Rough figures, taken from calculations and perturbed at random

Calculations on the V_C-V_C complex in diamond (C) with approximate hybrid DFT (HSE06) yield a complex binding energy (V_C^{•} + V_C^{•} -> (V_C–V_C)^{••}, > 0 is attractive) of 3.43 eV.

Calculations on the Ca_Ga-Be_i complex in GaN with approximate hybrid DFT (HSE06) yield a complex binding energy (neutral defects, > 0 is attractive) of 4.5 eV.

With approximate hybrid DFT (HSE06), we obtain for the F_O-V_Ge complex in hexagonal GeO2 (remark: F_O–v_Ge(+1) can rearrange into a lower defect; F_O–v_Ge can rearrange into a lower defect; v_Ge can rearrange into a lower defect) a complex binding energy (F_O^{•} + V_Ge^{×} -> (F_O–V_Ge)^{•}, > 0 is attractive) of 2.7 eV.

Calculations on Mg on Si's site next to a vacancy of Si in 4H-SiC in P63mc with approximate hybrid DFT (HSE06) (remark: Mg_Si–v_Si(0) can rearrange into a lower defect; Mg_Si–v_Si(-1) can rearrange into a lower defect; the host may rearrange around Mg_Si–v_Si(-1); Mg_Si–v_Si can rearrange into a lower defect) yield a charge-state transition level (0/−) referenced to the VBM of 2.62 eV.

Calculations on Br migration by the interstitial mechanism in BN in P63/mmc (hexagonal, charge -1) with approximate DFT (r2SCAN) yield a barrier to migration along the (0 0 1) plane of 0.35 eV.

Calculations on the Ti_Al-H_i complex in AlN with approximate hybrid DFT (HSE06) yield a charge-state transition level (−/2−) referenced to the VBM of 5.25 eV.

Calculations on the B_Mg-Sc_Mg complex in MgO with approximate hybrid DFT (HSE06) yield a complex binding energy (B_Mg^{×} + Sc_Mg^{•} -> (B_Mg–Sc_Mg)^{•}, > 0 is attractive) of 0.86 eV.

Calculations on the La_Al-Zr_Al complex in alpha-Al2O3 in R-3c with approximate hybrid DFT (HSE06) (remark: some electrons of La_Al–Zr_Al(-2) may be the host's own) yield a charge-state transition level (−/2−) referenced to the VBM of 7.8 eV.

Calculations on the Al_Si-Ge_Si complex in alpha-quartz SiO2 with approximate hybrid DFT (HSE06) yield a complex binding energy (neutral defects, > 0 is attractive) of -0.4 eV.

Calculations on Sn on Ga's site next to a vacancy of In in InGaZnO4 in P2/m (an ordered alloy) with approximate hybrid DFT (HSE06) (remark: the host may rearrange around Sn_Ga–v_In(+1); Sn_Ga–v_In(-1) can rearrange into a lower defect; Sn_Ga–v_In can rearrange into a lower defect) yield a charge-state transition level (+/−) referenced to the VBM of 0.93 eV.

With approximate hybrid DFT (HSE06), we obtain for the B_Si-C_N complex in beta-Si3N4 a complex binding energy (B_Si^{×} + C_N^{•} -> (B_Si–C_N)^{•}, > 0 is attractive) of 1.04 eV.

Calculations on the F_O-V_La complex in hexagonal La2O3 with approximate hybrid DFT (HSE06) (remark: F_O–v_La can rearrange into a lower defect) yield a complex binding energy (F_O^{•} + V_La′′′ -> (F_O–V_La)′′, > 0 is attractive) of 0.63 eV.

Calculations on the Al_Sn-Zn_Sn complex in tetragonal rutile SnO2 with approximate hybrid DFT (HSE06) (remark: the host may rearrange around Al_Sn–Zn_Sn(0)) yield a complex binding energy (Al_Sn^{×} + Zn_Sn^{×} -> (Al_Sn–Zn_Sn)^{×}, > 0 is attractive) of 1.24 eV.

With approximate hybrid DFT (HSE06), we obtain for the P_Si-Sn_Ge complex in zinc-blende SiGe (compositionally ordered alloy) (remark: P_Si–Sn_Ge(+1) can rearrange into a lower defect; P_Si(+1) can rearrange into a lower defect; Sn_Ge(0) can rearrange into a lower defect) a complex binding energy (EF at midgap, > 0 is attractive) of 0.12 eV.

Calculations on vacancy-assisted diffusion of substitutional gold on aluminum sites in Al with approximate DFT (r2SCAN) yield a ΔEm for 3D migration of 0.71 eV.

Calculations on the In_Ga-V_Ga complex in GaAs with approximate hybrid DFT (HSE06) (remark: In_Ga–v_Ga can rearrange into a lower defect; v_Ga can rearrange into a lower defect) yield a complex binding energy (In_Ga^{×} + V_Ga′′′ -> (In_Ga–V_Ga)′′′, > 0 is attractive) of 0.18 eV.